Calculated results with some random noise added

Task: estimate the approximate HSE06 result for a complex of substitutional Y on the Hf sublattice and Zr on the Hf site in monoclinic HfO2.
Answer: binding energy at E_F = mid-gap 0.43 eV

Task: estimate the approximate HSE06 result for one Ti atom in place of a host Al atom immediately neighbouring Ga occupying one Al site in wurtzite AlN.
Answer: pair binding energy (Ga_Al(0) + Ti_Al(+1) → Ga_Al–Ti_Al(+1)) -0.13 eV